amorphous B10Co46Ta20Ti24 by ML-r2SCAN (remark: a learned potential made the glass) => formation energy per atom (E_form) -0.1 eV per atom